Surrogate-model predictions

Calculations on Se migration by the interstitial mechanism in HfO2 (P21/c) (monoclinic, charge -2) with ML-predicted r2SCAN meta-GGA yield a migration barrier of 2 eV.